## hexagonal Nb4InC3 (niobium indium carbide) (P6_3/mmc)
ML-r2SCAN results
permittivity at 633 nm (ε2): 34